| Compound | Symmetry | Functional | Highest polar longitudinal frequency [cm-1] |
|---|---|---|---|
| GaFrH4 | Pnma | ML-r2SCAN meta-GGA | 1836 |
| SmPrP4Cl2O8 | P-1 | ML-r2SCAN meta-GGA | 1137 |
| Mn2NiGeO6 | P1 | ML-r2SCAN+U and HSE06 | 721 |
| ZnCaAs2O7 | P-1 | ML-r2SCAN+U and HSE06 | 954 |